ZnSb2 in No. 14 was studied in ML-HSE06, where its predicted lowest direct bandgap equals 0.8 eV.
Within ML-HSE06, Mg3(BO3)2 in No. 167 is found to have a predicted lowest direct bandgap of 7.1 eV.
Na6ZnAg2S5 in No. 13 was studied in ML-HSE06, where its predicted lowest direct bandgap equals 2.9 eV.
Within ML-r2SCAN+rVV10, CdNi6O7 in No. 4 is found to have a predicted lowest direct bandgap of 1.4 eV.
Within ML-HSE06, In7GaAg16Ge8Se32 in No. 31 is found to have a predicted lowest direct bandgap of 1.0 eV.
Within ML-HSE06, TlCa2W2ReO12 in No. 15 is found to have a predicted lowest direct bandgap of 3.8 eV.
Within ML-HSE06, CuGeSiO5 in No. 11 is found to have a predicted lowest direct bandgap of 4.5 eV.
Within ML-r²SCAN, Be4ThN4 in P4/nbm is found to have a predicted lowest direct bandgap of 1.9 eV.
Ca2HfSiB2O9 in No. 148 was studied in ML-r²SCAN, where its predicted lowest direct bandgap equals 5.8 eV.
Lu3Al5O12 in No. 10 was studied in ML-PBEsol, where its predicted lowest direct bandgap equals 4.5 eV.
Within ML-HSE06, Na2BrCoTb2O8 in No. 2 (remark: 4f levels left out) is found to have a predicted lowest direct bandgap of 2.6 eV.
Within ML-r2SCAN+U, MgCr4RhO11 in P31c is found to have a predicted lowest direct bandgap of 0.3 eV.